Within ML-r2SCAN, ZrPd6Sn (space group P4/mmm) is found to have a shear modulus of 74 GPa. Within ML-r2SCAN, a (0001) slab of Ba2SbH (space group R-3m, no. 166) is found to have an E_surf of 0.37 J/m². Within ML-r2SCAN, intermetallic Y11Ga36Cu8Ni3 (space group R3m, no. 160) is found to have a Drude plasma energy ħΩ_p of 2.91 eV. Eu and Zr on each other's sites in EuZrSe (space group P4/nmm) (charge: 0) was studied in ML-r2SCAN+rVV10, where its ΔE for site exchange of a nearby atom pair equals 2.25 eV. Within ML-HSE06 with spin-orbit coupling where it matters, over all directions, GaFeSiGeO7 (space group P1) is found to have an average electron effective mass of 17.5 m₀. Within ML-r2SCAN, LaYSi4Ni6 (space group I4/mmm, no. 139) is found to have a shear modulus of 63 GPa. Within ML-HSE06, LiCu3AlPO6 (space group P-6c2, no. 188) is found to have an estimated band-gap energy of 2.93 eV. Within ML-r2SCAN, Sr4AlAsS3Cl6 (space group P-1, no. 2) is found to have a high-frequency dielectric constant of 3.41. Sr3MnTi2O9 (space group P-3m1) (at 300 K) was studied in ML-r2SCAN+U, where its lattice thermal conductivity κ_pure of isotopically pure material equals 7.3 W m-1 K-1. A W-site vacancy (V_W) in Pb2MoO4(WO3) (space group P2_1, no. 4) was studied in ML-HSE06 (remark: further charges may be stable), where its E(+/0) - E_VBM equals 0.50 eV. amorphous Si65Ta25Sc10 oxynitride with 10% N was studied in ML-r2SCAN (remark: a learned potential made the glass), where its estimated gap with tail states equals 3.21 eV. Within ML-r2SCAN+rVV10 with HSE06 band edges, the zinc-blende ZnTe(110)/HoScAs2(100) [P-4m2] [zincblende (110)] heterointerface (remark: 4f levels left out) is found to have a ΔE_v (ZnTe relative to HoScAs2) of -0.34 eV.